Estimates, from a fitted model

Columns: ML-estimated Young's modulus [GPa]; ML-estimated enthalpy of formation [eV per atom]; ML-estimated atomic volume [Å^3]
HoFe0.12Zn1.88 = 109 -0.39 19.49
Zr<sub>8</sub>Al<sub>8</sub>SnC<sub>13</sub> = 317 -0.72 12.68
Ta<sub>4</sub>GaC<sub>3</sub> = 341 -0.66 12.55
MgMn = 86 0.01 17.45
GdVP<sub>3</sub> = 160 -1.00 17.19
TbSb<sub>2</sub>PC = 76 -0.34 21.5
NaAsPdS4 = 25.8 -0.51 23.1
SnSiO<sub>4</sub> = 195 -2.50 11.61
Hf<sub>3</sub>AlCN = 300 -1.17 14.57
Pr<sub>2</sub>Al<sub>6</sub>Ge<sub>3</sub> = 104 -0.48 20.6
Zr<sub>4</sub>Zn<sub>2</sub>N = 192 -0.83 17.30
Fe<sub>2</sub>V<sub>4</sub>Mo = 248 -0.13 13.06
YPt<sub>10</sub>Mo<sub>2</sub> = 248 -0.41 15.77
Te<sub>3</sub>Ga<sub>4</sub> = 56 -0.40 27.3
Co<sub>0.288</sub>Ti<sub>0.072</sub>Ta<sub>0.43</sub>V<sub>0.21</sub>B = 470 -0.73 9.87
Ti<sub>0.17</sub>Nb<sub>0.83</sub>C = 501 -0.78 10.88